Estimates from a network trained on simulations for materials that may not exist (not first-principles results)

1. Sc4CuTe2Se (P2/m): ML-r2SCAN+rVV10 imaginary part of the interband dielectric function at 3 eV 7.5
2. yttrium palladium aluminum germanide YPdAl4Ge2 (Cm): ML-r²SCAN imaginary part of the interband dielectric function at 3 eV 21
3. Sr7Al4Sn9 intermetallic (Fmm2): ML-r²SCAN imaginary part of the interband dielectric function at 3 eV 16
4. HgSbAs (R3m): ML-r²SCAN imaginary part of the interband dielectric function at 3 eV 20
5. Sn3S2Se (Immm): ML-r2SCAN+rVV10 imaginary part of the interband dielectric function at 3 eV 24
6. scandium hafnium germanide ScHfGe4 (Immm): ML-r²SCAN imaginary part of the interband dielectric function at 3 eV 18
7. Sc3HfRh4 intermetallic (R-3m): ML-r²SCAN imaginary part of the interband dielectric function at 3 eV 7.4
8. Al2CoNiRh2 (R3m): ML-r²SCAN imaginary part of the interband dielectric function at 3 eV 12